Estimated by a model fitted to DFT

compound	system	method	remark	result
4H-SiC	S diffusing interstitially, charge state +1	surrogate HSE06	-	migration barrier 1.99 eV
monoclinic HfO2	complex formed by an In-for-Hf substitution and a Nb-for-Hf substitution	estimated HSE06	shallow levels aren't counted	charge-state transition level (-/2-) referenced to the VBM 4.74 eV